Within ML-HSE06, SrPtBr$_5$ (space group C2/c, No. 15) is found to have an estimated E$_g$ of 0.21 eV.